# Learned estimates of DFT results for possibly hypothetical materials

ML-hybrid DFT (HSE06) run on a-Si0.62Mg0.23Sc0.15O1.032N0.442 (remark: a learned potential made the glass) finished: predicted gap with tail states = 4.32 eV
ML-r2SCAN+rVV10 with HSE06 band edges run on Rh(111) on ZnO(11−20) (wurtzite structure) finished: electron barrier = 0.38 eV
an ML model of a dielectric-dependent hybrid with spin–orbit coupling run on β-In0.5Ga1.5O3/β-Al1.5In0.5O3 on β-Al0.5In0.25Ga1.25O3(010) (remark: this method failed a lab check) finished: hole barrier from the first layer into the second = 0.28 eV
ML-r2SCAN+rVV10 run on a-Mo37H38Si25 (1.862 g/cm3) (remark: a learned potential made the glass) finished: Young's modulus = 125 GPa